Task: estimate the ML-r2SCAN+rVV10 result for a two-layer NbCdTe<sub>2</sub> slab (remark: this method failed a lab check).
Answer: interfacial work of separation 0.384 J m-2

Task: estimate the ML-r²SCAN result for O<sub>2</sub>TiZr<sub>2</sub> (P4/mmm).
Answer: shear modulus G 104 GPa

Task: estimate the ML-r²SCAN result for Te<sub>0.35</sub>Hf<sub>0.27</sub>In<sub>0.2</sub>Sb<sub>0.18</sub> glass (remark: a learned potential made the glass).
Answer: zero-frequency dielectric constant 26.9

Task: estimate the ML-r2SCAN+rVV10 result for CoIn<sub>2</sub>Ir (Fm-3m).
Answer: K<sub>0</sub> 161 GPa

Task: estimate the ML-r²SCAN result for a neutral vacant oxygen site in lutetium hafnate (Lu<sub>2</sub>Hf<sub>2</sub>O<sub>7</sub>) (P4<sub>3</sub>2<sub>1</sub>2) (O-rich conditions).
Answer: formation energy E<sub>f</sub> 6.60 eV

Task: estimate the ML-r²SCAN result for AuS<sub>2</sub>Sc (R-3m) (remark: without LO-TO splitting).
Answer: highest phonon wavenumber at q = 0 (without LO–TO splitting) 406 cm-1

Q: What does ML-r2SCAN+rVV10 give for silicon-carbon-hydrogen glass (20 at.% Si, 72 at.% C and 8 at.% H, 2.341 g/cc) (remark: a learned potential made the glass)?
A: The formation energy relative to the pure elements is 0.47 eV/atom.

Q: What does ML-r²SCAN give for the (0 0 1) facet of N<sub>3</sub>V<sub>4</sub> (I4/mmm)?
A: The workfunction is 3.31 eV.

Task: estimate the ML-r²SCAN result for Se dissolved in Mo at 500 K.
Answer: free energy of grain boundary segregation -1.50 eV

Task: estimate the ML-r²SCAN result for La<sub>5</sub>MgN<sub>6</sub> (P4/nmm).
Answer: intrinsic resistivity at 300 K 123 uOhm cm

Task: estimate the ML-r²SCAN result for AgF<sub>8</sub>Na<sub>2</sub>Pb (Cmmm).
Answer: electron effective mass m* 19.1 mₑ

Q: What does ML-r2SCAN+rVV10 with HSE06 band edges give for Pbcn MgTe2O5(110) on Fm-3m Rb2TeCl6(110)?
A: The valence band offset of MgTe<sub>2</sub>O<sub>5</sub> with respect to Rb<sub>2</sub>TeCl<sub>6</sub> is 1.09 eV.